Machine-learning estimates, not calculations

wurtzite ZnO, V_Zn-Li_i pair by ML-estimated HSE06 (remark: shallow levels aren't counted) -> 0/-1 charge-state transition energy above the VBM 0.41 eV
bixbyite Sc2O3, Cd_Sc-N_O complex by estimated HSE06 -> binding energy of the pair in charge state 0 0.73 eV
GeO2 (P42/mnm), Fe migration by the interstitial mechanism, rutile, charge +2 by surrogate r2SCAN -> long-range migration barrier 0.91 eV
AlN, Na in an interstitial position neighboring vanadium in an interstitial position by estimated HSE -> binding energy (positive if they attract) (Na_i(+1) + vanadium_i(-1) + e⁻ → Na_i–vanadium_i(-1)) 1.33 eV
Cu2O (Pn-3m), La migration by the interstitial mechanism, cuprite, charge +3 by estimated r2SCAN -> migration barrier 0.84 eV
wurtzite GaN, Ni_Ga substitutional defect adjacent to the Li_i defect by ML-estimated HSE06 (remark: shallow levels aren't counted) -> +1/0 ionization level above the VBM 0.39 eV
α-quartz SiO2 (P3221), single C atom replacing O immediately neighbouring a single Fe atom replacing Si by ML-predicted HSE06 (remark: shallow levels aren't counted) -> E(-1/-2) − E_VBM 6.18 eV
m-ZrO2, complex of one Si atom in place of a host Zr atom and substitutional Fe on the Zr site at nearest-neighbour separation by ML-HSE06 -> binding energy (attraction positive) for Fe_Zr(-1) + Si_Zr(0) → Fe_Zr–Si_Zr(-1) 0.28 eV
HfZrO4 (Pc), Fe migration by the interstitial mechanism, ordered ferroelectric, charge +2 by ML-estimated r2SCAN -> migration enthalpy 2.08 eV
3C-SiC, As occupying one Si site and substitutional Te on the Si site on neighbouring sites by ML-predicted HSE06 -> energy gain upon As_Si(+1) + Te_Si(+2) → As_Si–Te_Si(+3) -0.95 eV
cubic Y2O3 (Ia-3), Ga on Y's site next to P on O's site by surrogate HSE06 (remark: shallow levels aren't counted) -> +7/+5 ionization level above the VBM 0.76 eV
InGaZnO4 (P2/m), one Mg atom in place of a host Ga atom immediately neighbouring Li occupying one In site, an ordered alloy by estimated HSE06 -> complex binding energy, Li_In(0) + Mg_Ga(-1) → Li_In–Mg_Ga(-1) 0.21 eV
zinc-blende GaAs, first-neighbour pair formed by Ca substituting for Ga and Ca substituting for Ga by estimated HSE06 (remark: shallow levels aren't counted) -> thermodynamic charge transition level (-1/-2) from the valence band 0.3 eV
beta-Si3N4 (P63/m), C on N's site next to interstitial vanadium (V, which isn't a vacancy) by ML-HSE (remark: shallow levels aren't counted) -> (−/2−) CTL below the CBM 0.24 eV
alpha-Al2O3 (R-3c), Ca_Al substitution next to a Sn atom occupying an Al site by ML-HSE06 -> binding energy (positive if they attract) (Ca_Al(-1) + Sn_Al(-1) → Ca_Al–Sn_Al(-2)) -0.17 eV
Ga2O3, -2 state of Se(i), β-phase by ML-estimated r2SCAN -> hopping barrier for long-range diffusion 0.99 eV
B1 MgO, Y on Mg's site next to interstitial Cr by ML-predicted HSE06 -> neutral complex dissociation energy 0.71 eV
monoclinic HfO2, nearest-neighbour pair of substitutional Na on the Hf site and one Be atom in an interstitial position by surrogate HSE06 -> energy gain upon Na_Hf(-1) + Be_i(+2) → Na_Hf–Be_i(+1) 1.17 eV
hexagonal La2O3 (P-3m1), C_La-F_O complex by surrogate HSE06 -> binding energy (positive if they attract) (C_La(-3) + F_O(+1) → C_La–F_O(-2)) 0.95 eV
rutile (TiO2), Fe_Ti substitutional defect immediately neighbouring an extra H atom between lattice sites by ML-HSE06 (remark: shallow levels aren't counted) -> ε(0/-1) above the valence band maximum 2.96 eV
zinc-blende SiGe, Co on Si's site next to interstitial H, an ordered alloy by surrogate HSE06 -> charge-neutral pair binding energy 1.37 eV
cubic diamond (C), Be on C's site next to interstitial Li by estimated HSE06 -> Fermi-level-dependent binding energy at the valence band's top 2.08 eV
rutile SnO2, extra, interstitial Co atom paired with an O_i interstitial by ML-estimated HSE06 -> fixed-charge binding energy (q = 0) 1.9 eV
cubic In2O3, Be_In substitutional defect and a single Sc atom replacing In side by side by ML-HSE06 -> binding energy of the neutral pair 0.18 eV
bulk hexagonal BN, F at a site normally held by N next to substitutional S on the N site by surrogate HSE06 (remark: shallow levels aren't counted) -> +2/+1 level relative to the VBM 1.66 eV
hafnon, HfSiO4, single As atom replacing Hf adjacent to an empty Hf lattice site by ML-estimated HSE06 -> energy released by the reaction As_Hf(+1) + v_Hf(+1) → As_Hf–v_Hf(+2) 0.13 eV
LaAlO3, Co(i) carrying total charge +3, rhombohedral by ML-predicted HSE06 -> migration energy 2.59 eV
zinc-blende ZnS, titanium atom occupying a zinc site next to a V_S vacancy by ML-predicted HSE06 -> binding energy (positive if they attract) (Ti_Zn(0) + v_S(0) → Ti_Zn–v_S(0)) 0.84 eV